Values estimated by a neural network for materials that may not exist (not first-principles results):

ML-r²SCAN predicts that Lu2O2(O2) (Fmmm) has a static dielectric constant κ of 11. ML-r²SCAN gives a largely disordered Pt3Zr gate on amorphous HfSiO4, with 4.5 O/nm² at the interface (remark: a learned potential made the glass) an ideal work of separation with unrelaxed surfaces of 2.5 J m-2.